Estimated by a model fitted to DFT

## zinc blende gallium monoarsenide (space group F-43m, cubic), O–Al complex (O(As)–Al(Ga))
ML-predicted DFT-HSE06 results
association energy (Al(Ga)[0] + O(As)[-] -> (Al(Ga)-O(As))[-], positive = bound): 0.58 eV

## zinc blende carborundum, Be–Al complex (Be(Si)–Al(C))
estimated DFT-HSE06 results
association energy (Al(C)[0] + Be(Si)[-] -> (Al(C)-Be(Si))[-], positive = bound): 2.34 eV

## monoclinic HfO2 (space group P21/c), Te on O's site next to interstitial Na
ML-predicted DFT-HSE06 results
remark: shallow levels aren't counted
transition level ε(5+/3+) measured down from the CBM: 4.58 eV

## monoclinic zirconium(IV) oxide, Na–H complex (Naᵢ–Hᵢ)
estimated DFT-HSE06 results
association energy (Hᵢ[+] + Naᵢ[+] -> (Hᵢ-Naᵢ)[2+], positive = bound): -0.04 eV

## wurtzite GaN (space group P63mc), S on N's site next to interstitial Cr
ML-estimated DFT-HSE06 results
association energy (S(N)[+] + Crᵢ[3+] -> (S(N)-Crᵢ)[4+], positive = bound): -1.78 eV

## Si2N2O (space group Cmc21), K on Si's site next to P on Si's site
estimated DFT-HSE06 results
association energy (K(Si)[3-] + P(Si)[+] -> (K(Si)-P(Si))[2-], positive = bound): 2.57 eV

## zinc blende boron nitride, Cuᵢ migration, net charge 0
ML-predicted DFT-HSE06 results
migration barrier: 0.85 eV

## zinc-blende GaSb (space group F-43m), Cd on Ga's site next to Y on Ga's site
surrogate DFT-HSE06 results
association energy (Cd(Ga)[-] + Y(Ga)[0] -> (Cd(Ga)-Y(Ga))[-], positive = bound): -0.03 eV

## wurtzite beryllium monoxide, Hfᵢ migration, net charge +4
surrogate DFT-HSE06 results
migration barrier: 2.71 eV

## sapphire (aluminum(III) oxide), O–Sn complex (Oᵢ–Sn(Al))
ML-estimated DFT-HSE06 results
association energy (Sn(Al)[+] + Oᵢ[+] -> (Sn(Al)-Oᵢ)[2+], positive = bound): -0.35 eV

## alpha-quartz silicon(IV) oxide, K–F complex (Kᵢ–F(O))
ML-DFT-HSE06 results
association energy (neutral defects, positive = bound): 4.34 eV

## hafnium zirconate (space group Pc, monoclinic), K–Cu complex (K(Hf)–Cu(Zr)), modeled as an ordered alloy
ML-DFT-HSE06 results
association energy (Cu(Zr)[2-] + K(Hf)[-] -> (Cu(Zr)-K(Hf))[3-], positive = bound): 1.14 eV

## wurtzite aluminium nitride (space group P6₃mc, hexagonal), Li–As complex (Liᵢ–As(N))
surrogate DFT-HSE06 results
remark: shallow levels aren't counted
transition level ε(3+/2+) measured down from the CBM: 5.33 eV

## MgO (space group Fm-3m), In on Mg's site next to a vacancy of Mg
ML-estimated DFT-HSE06 results
remark: shallow levels aren't counted
transition level ε(0/-) measured from the VBM: 0.74 eV

## C (space group Fd-3m), interstitial Be next to interstitial Cu
ML-estimated DFT-HSE06 results
remark: shallow levels aren't counted
transition level ε(2+/+) measured down from the CBM: 4 eV

## zinc-blende InP (space group F-43m), Be on In's site next to C on P's site
surrogate DFT-HSE06 results
association energy (Be(In)[-] + C(P)[-] -> (Be(In)-C(P))[2-], positive = bound): -0.63 eV